Machine-learning estimates, not calculations

baddeleyite-type hafnium oxide, lutetium–manganese defect pair (Lu_{Hf}–Mn_{Hf})
functional: ML-predicted HSE06
binding energy (positive if they attract) (Fermi level at mid-gap): -0.08 eV